Rh4SiAl2 (#156); ML-r²SCAN; reflectivity (450 nm): 48 %
ScPdAl (P-62m); ML-r²SCAN; reflectivity (450 nm): 52 %
ZrSn4Ir5 (#12); ML-r²SCAN; reflectivity (450 nm): 47 %
Ba6ZnAl (#139); ML-r²SCAN; reflectivity (450 nm): 45 %